Calculated results with some random noise added

Calculations on a complex of In substituting for Ga and a Mn atom occupying a Ga site in wurtzite GaN (space group P63mc) with approximate HSE06 yield a +1/0 thermodynamic level below the CBM of 2.36 eV.
With approximate HSE06, we obtain for a vacancy of C next to a vacancy of C in 3C-SiC (space group F-43m) a stabilization energy of the pair in v_C(+1) + v_C(+1) → v_C–v_C(+2) of 1.09 eV.
With approximate r2SCAN, we obtain for P_i carrying total charge -1 in zinc-blende ZnSe a migration barrier (in all three dimensions) of 0.96 eV.
With approximate HSE06, we obtain for substitutional scandium on the hafnium sublattice beside scandium at a hafnium site in monoclinic HfO2 (space group P21/c) a reaction energy gain for Sc_Hf(0) + Sc_Hf(0) → Sc_Hf–Sc_Hf(0) of 1.11 eV.
Calculations on platinum migration by the interstitial mechanism in YF3 (space group Pnma) (orthorhombic, charge 0) with approximate r2SCAN yield a migration barrier (along [0 1 0]) of 0.91 eV.
Calculations on palladium migration by the interstitial mechanism in GeO2 (space group P42/mnm) (rutile, charge 0) with approximate r2SCAN yield a rate-limiting migration barrier (along [0 0 1]) of 0.1 eV.
With approximate HSE06, we obtain for Ag on Si's site in silicon a ε(+1/0) referenced to the valence band edge of 0.57 eV.
With approximate r2SCAN, we obtain for the interstitial Sn atom in charge state +4 in TiO2 (rutile) a migration barrier (along [1 0 0]) of 1.72 eV.